ML estimates (not first-principles results).

We ran ML-r²SCAN+rVV10 on Ge2SbSe3 (P21/m) and found that its elastic constant C$_{33}$ is 40 GPa.
When NbZr$_2$AgO (P4/mmm, tetragonal) is calculated with ML-DFT-r2SCAN, the elastic constant C$_{33}$ is 253 GPa.
We ran ML-DFT-r2SCAN on potassium tetrasilicate (C2/m, monoclinic) and found that its elastic constant C$_{33}$ is 138 GPa.
When InPdSc$_2$ (P2$_1$/m, monoclinic) is calculated with ML-DFT-r2SCAN, the elastic constant C$_{33}$ is 123 GPa.
We ran ML-DFT-r2SCAN on Ag$_5$Ba$_3$ (Cmcm, orthorhombic) and found that its elastic constant C$_{33}$ is 50 GPa.
When RbBaZrF7 (Pnma) is calculated with ML-DFT-r2SCAN, the elastic constant C$_{33}$ is 80 GPa.
When GaCu$_3$Pd$_4$ (Pmm2, orthorhombic) is calculated with ML-DFT-r2SCAN, the elastic constant C$_{33}$ is 226 GPa.
When Cu5Se4 (P4/n) is calculated with ML-DFT-r2SCAN, the elastic constant C$_{33}$ is 109 GPa.
When SrGa (Pnma) is calculated with ML-DFT-r2SCAN, the elastic constant C$_{33}$ is 52 GPa.
We ran ML-DFT-r2SCAN on Fe$_2$Ga$_5$Al$_5$Li$_3$ (P4/nmm, tetragonal) and found that its elastic constant C$_{33}$ is 141 GPa.
When Ba3ZrTi2O9 (P-3m1) is calculated with ML-DFT-r2SCAN, the elastic constant C$_{33}$ is 318 GPa.
We ran ML-DFT-r2SCAN on Zn$_6$Be$_2$Sr$_3$As$_6$P$_4$ (R$\bar{3}$, rhombohedral) and found that its elastic constant C$_{33}$ is 119 GPa.
When In$_2$TaHf$_3$C$_2$ (P3m1, trigonal) is calculated with ML-DFT-r2SCAN, the elastic constant C$_{33}$ is 269 GPa.
We ran ML-r²SCAN+rVV10 on Al$_2$Bi$_2$Na$_2$S$_3$Cl$_8$ (P$\bar{6}$2c, hexagonal) and found that its elastic constant C$_{33}$ is 32 GPa.
We ran ML-DFT-r2SCAN on Al$_4$Au$_3$Ba (P4/mmm, tetragonal) and found that its elastic constant C$_{33}$ is 115 GPa.
We ran ML-DFT-r2SCAN on PtCaGe$_2$ (Cmcm, orthorhombic) and found that its elastic constant C$_{33}$ is 136 GPa.
When SnCrBeF$_6$ (P1, triclinic) is calculated with ML-r²SCAN+U, the elastic constant C$_{33}$ is 43 GPa.
When Pt$_4$Pd$_3$Mn (I4/mmm, tetragonal) is calculated with ML-DFT-r2SCAN, the elastic constant C$_{33}$ is 269 GPa.
When Co2ReAgO (P4/mmm) is calculated with ML-DFT-r2SCAN, the elastic constant C$_{33}$ is 298 GPa.
When TlNb$_3$TiZr$_2$Sb$_3$ (P4/mbm, tetragonal) is calculated with ML-DFT-r2SCAN, the elastic constant C$_{33}$ is 203 GPa.
When NAuAl$_4$ (Cmcm, orthorhombic) is calculated with ML-DFT-r2SCAN, the elastic constant C$_{33}$ is 229 GPa.
We ran ML-DFT-r2SCAN on Zn$_2$In$_3$Cr$_2$ (P$\bar{1}$, triclinic) and found that its elastic constant C$_{33}$ is 111 GPa.
We ran ML-DFT-r2SCAN on BiFeW (Pnma, orthorhombic) and found that its elastic constant C$_{33}$ is 86 GPa.
We ran ML-DFT-r2SCAN on Zn$_4$RhCa$_5$ (P4/mmm, tetragonal) and found that its elastic constant C$_{33}$ is 60 GPa.